All results below come from a machine-learned surrogate that estimates what the named method would give; none is a calculation or measurement. Some random noise has been added.

For V(O)-Li(i) in ZrHfO4 (Pc, an ordered alloy), we find the surrogate hybrid DFT (HSE06) pairing energy (neutral pair from neutral constituents, positive = bound) to be 1.08 eV.
Note on Au on Cd's site next to Au on Cd's site in zinc-blende CdTe (F-43m): binding energy (positive if they attract) (between neutral defects) with surrogate hybrid DFT (HSE06) is about -0.1 eV.
If surrogate hybrid DFT (HSE06) is used for the Zn-N pair (Zn_Al–N_O) in rhombohedral perovskite LaAlO3, the resulting binding energy E_b (neutral pair from neutral constituents, energy cost of separating the pair) is about 0.83 eV.
Q: What is the surrogate hybrid DFT (HSE06) complex binding energy for neutral pair from neutral constituents (isolated defects minus complex) for the P-Ca pair (PTi–CaTi) in rutile titanium dioxide? A: 3.2 eV.
With surrogate hybrid DFT (HSE06), the association energy (neutral pair from neutral constituents, positive = bound) for a Ni_i-Ca_Ga pair in CuAu-I ordered In0.5Ga0.5As (P-4m2, no. 115, ordered arrangement of the alloy atoms) is about 1.14 eV.
What does surrogate hybrid DFT (HSE06) give for the binding energy (positive if they attract) (between neutral defects) of a Zr dopant on a Ga site adjacent to an As vacancy defect in CuAu-type InGaAs₂ (atomically ordered alloy)? about 0.6 eV.
With surrogate hybrid DFT (HSE06), the E_bind (energy cost of separating the pair) for neutral defects for Mg on Si's site next to Sc on Si's site in α-quartz SiO2 (P3221) is 1.4 eV.
The predicted pair binding energy (neutral pair from neutral constituents, isolated defects minus complex) for a Ga vacancy defect next to a substitutional Re impurity at the Ga site (Vac(Ga)–Re(Ga)) in GaSb-I, using surrogate hybrid DFT (HSE06), is 0.8 eV.
With surrogate hybrid DFT (HSE06), the binding energy (positive if they attract) (between neutral defects) for Au on C's site next to interstitial F in C (Fd-3m) is 2.0 eV.
Q: What is the surrogate hybrid DFT (HSE06) pairing energy (neutral defects, energy released on pairing) for a nearest-neighbor Co_i–H_O pair in ferroelectric orthorhombic HfO2? A: 2.8 eV.
For a system consisting of the (Bi$_{\mathrm{O}}$–Cu$_{\mathrm{Hf}}$) defect complex in monoclinic hafnium zirconate (#7, ordered arrangement of the alloy atoms), the surrogate hybrid DFT (HSE06) E$_b$ for neutral pair from neutral constituents (isolated defects minus complex) is 6.2 eV.
As for a vacancy of Hf next to Nb on Hf's site in monoclinic HfO2 (P21/c), the binding energy (positive = bound) for neutral pair from neutral constituents with surrogate hybrid DFT (HSE06) comes out at 4.5 eV.
Checked the surrogate hybrid DFT (HSE06) pair binding energy (energy of the isolated neutral defects minus that of the neutral pair) for a single Mn adatom immediately neighbouring one Bi atom in place of a host Mo atom in 1L MoSe2 and got 2.4 eV.
Modelling F on O's site next to F on O's site in cubic Sc2O3 (Ia-3) with surrogate hybrid DFT (HSE06), one finds that the binding energy (positive if they attract) (between neutral defects) is about 0.1 eV.
We report the surrogate hybrid DFT (HSE06) binding energy (positive if they attract) (between neutral defects) for a defect pair of interstitial iron and a fluorine-on-carbon substitution in 4H-carborundum (P63mc, no. 186) as 3.8 eV.
